Values estimated by a neural network for materials that may not exist (not first-principles results).

GaAl3Sb4 (I-42m), temperature: 300 by ML-r²SCAN => direction-averaged phonon thermal conductivity of the isotopically pure crystal at 300 K from the Boltzmann transport equation with r2SCAN 43 W/m·K
CoGeNa2O4 (Pmn21), at 300 K by ML-r2SCAN+U => lattice thermal conductivity κ_l in the absence of isotopic disorder 9 W/m·K
Cl6Li5Na (C2/m), at 300 K by ML-r²SCAN => lattice thermal conductivity κ_l in the absence of isotopic disorder 1.7 W/m·K
Ga2GeS (I-42d), at 300 K by ML-r2SCAN+rVV10 => lattice thermal conductivity κ_l in the absence of isotopic disorder 11 W/m·K
Cs2NaBi (P2/m), temperature: 300 by ML-r²SCAN => direction-averaged phonon thermal conductivity of the isotopically pure crystal at 300 K from the Boltzmann transport equation with r2SCAN 0.4 W/m·K
Sr2TeSe (R3m) by ML-r2SCAN+rVV10 => direction-averaged phonon thermal conductivity of the isotopically pure crystal at 300 K from the Boltzmann transport equation with r2SCAN 3.1 W/m·K
AgCs3Te2 (R-3c), temperature: 300 by ML-r²SCAN => direction-averaged phonon thermal conductivity of the isotopically pure crystal at 300 K from the Boltzmann transport equation with r2SCAN 0.4 W/m·K
ordered Rb2Hg1.5Zn1.5SnS6 (C2/c) by ML-r²SCAN => direction-averaged phonon thermal conductivity of the isotopically pure crystal at 300 K from the Boltzmann transport equation with r2SCAN 0.4 W/m·K
Li2NaO4P (P2221), at 300 K by ML-r²SCAN => lattice thermal conductivity κ_l in the absence of isotopic disorder 2.9 W/m·K
CuKRbTe4V (P2/c), at 300 K by ML-r²SCAN => lattice thermal conductivity κ_l in the absence of isotopic disorder 0.4 W/m·K
Ca5N5Ru (Pnnn) by ML-r2SCAN+rVV10 => direction-averaged phonon thermal conductivity of the isotopically pure crystal at 300 K from the Boltzmann transport equation with r2SCAN 4 W/m·K
Al5Ca2Ge3Na3O16 (P-1), at 300 K by ML-r²SCAN => lattice thermal conductivity κ_l in the absence of isotopic disorder 3 W/m·K
Pt4Sb4Ti2Zr (P1), at 300 K by ML-r²SCAN => lattice thermal conductivity κ_l in the absence of isotopic disorder 9 W/m·K
MgO12P2Rb2V2 (P21/c), at 300 K by ML-r²SCAN => lattice thermal conductivity κ_l in the absence of isotopic disorder 1.0 W/m·K
AlNSZn (P3m1), temperature: 300 by ML-r²SCAN => direction-averaged phonon thermal conductivity of the isotopically pure crystal at 300 K from the Boltzmann transport equation with r2SCAN 58 W/m·K
GaH2O4V (C2/m) by ML-r²SCAN => direction-averaged phonon thermal conductivity of the isotopically pure crystal at 300 K from the Boltzmann transport equation with r2SCAN 27 W/m·K
SSb2Te2 (Pnma) by ML-r2SCAN+rVV10 => direction-averaged phonon thermal conductivity of the isotopically pure crystal at 300 K from the Boltzmann transport equation with r2SCAN 1.0 W/m·K
Lu4Zr3O12 (P-1), at 300 K by ML-r²SCAN => lattice thermal conductivity κ_l in the absence of isotopic disorder 5 W/m·K
olivine-type CdLiO4P by ML-r²SCAN => direction-averaged phonon thermal conductivity of the isotopically pure crystal at 300 K from the Boltzmann transport equation with r2SCAN 2.5 W/m·K
CeS9Sr3ThTl (Imm2) by ML-r2SCAN+rVV10 => direction-averaged phonon thermal conductivity of the isotopically pure crystal at 300 K from the Boltzmann transport equation with r2SCAN 1.3 W/m·K
Cr3GdO12Sb4 (R32), at 300 K by ML-r2SCAN+U => lattice thermal conductivity κ_l in the absence of isotopic disorder 5 W/m·K
ordered Cd0.75Zn0.25S (P-43m) by ML-r2SCAN+rVV10 => direction-averaged phonon thermal conductivity of the isotopically pure crystal at 300 K from the Boltzmann transport equation with r2SCAN 10 W/m·K
Be10C4MgN2 (C2), temperature: 300 by ML-r²SCAN => direction-averaged phonon thermal conductivity of the isotopically pure crystal at 300 K from the Boltzmann transport equation with r2SCAN 24 W/m·K
F4ORbSb (Fdd2), at 300 K by ML-r2SCAN+rVV10 => lattice thermal conductivity κ_l in the absence of isotopic disorder 0.8 W/m·K
Cs3S3SbTe (R3c), at 300 K by ML-r2SCAN+rVV10 => lattice thermal conductivity κ_l in the absence of isotopic disorder 0.29 W/m·K
rubidium trisulfide (Rb2S3) (Cmc21), at 300 K by ML-r2SCAN+rVV10 => lattice thermal conductivity κ_l in the absence of isotopic disorder 0.9 W/m·K
Cu15O40P9Yb (P21/m), at 300 K by ML-r²SCAN => lattice thermal conductivity κ_l in the absence of isotopic disorder 1.8 W/m·K
AgNaAl2O4 (P-6m2), at 300 K by ML-r²SCAN => lattice thermal conductivity κ_l in the absence of isotopic disorder 30 W/m·K
Ca2F8Mo (P-1), at 300 K by ML-r2SCAN+U => lattice thermal conductivity κ_l in the absence of isotopic disorder 2.4 W/m·K
Al2GeH4Hg (Pmn21), temperature: 300 by ML-r2SCAN+rVV10 => direction-averaged phonon thermal conductivity of the isotopically pure crystal at 300 K from the Boltzmann transport equation with r2SCAN 4 W/m·K
PSSe3Tb (P-1), at 300 K by ML-r2SCAN+rVV10 => lattice thermal conductivity κ_l in the absence of isotopic disorder 1.5 W/m·K
samarium pyrogermanate (Sm2Ge2O7) (Fd-3m), temperature: 300 by ML-r²SCAN => direction-averaged phonon thermal conductivity of the isotopically pure crystal at 300 K from the Boltzmann transport equation with r2SCAN 6 W/m·K